Rough figures, taken from calculations and perturbed at random.

Approximate HSE06 migration energy barrier Em parallel to the (0 0 1) plane for P_i migration in wurtzite ZnO (P6_3mc, +3 charge state) (remark: In r2SCAN a form with the displaced host atom further from the guest, or the host further rearranged, lies up to 0.3 eV below the lowest compact form; At the lowest form or the saddle a carrier is only weakly bound, and spreads over much of the supercell): 1.26 eV.
We report the approximate r2SCAN migration barrier for 3D diffusion for Pd migration by the interstitial mechanism in C (Fd-3m, diamond-cubic, charge 0) as 3.85 eV.
This section concerns Sn_i migration in zircon-type ZrSiO4 (I4_1/amd, neutral), whose migration barrier along [0 0 1] in approximate HSE06 is about 0.9 eV.
Approximate r2SCAN migration barrier for 3D diffusion for diffusion of Cu-site Mg via Cu vacancies in fcc Cu (Fm-3m): 0.83 eV.
We report the approximate HSE06 migration barrier for 3D diffusion for B_i migration in diamond-cubic Si (Fd-3m, +1 charge state) as 0.3 eV.
Note on diffusion of Co-site Si via Co vacancies in hcp Co (P6_3/mmc): migration energy barrier Em parallel to the (0 0 1) plane with approximate r2SCAN is about 0.55 eV.
The value we adopt for the approximate HSE06 migration barrier for 3D diffusion of P_i migration in rhombohedral LaAlO3 (R-3c, +5 charge state) (remark: r2SCAN's barrier changed by +0.54 eV from the smaller supercell to the larger, so it may not be converged in the cell's size) is 1.19 eV.
Turning to diffusion of Se-site S via Se vacancies in zinc-blende ZnSe (F-43m, +2 charge state), the approximate r2SCAN migration barrier for 3D diffusion amounts to about 2.10 eV.
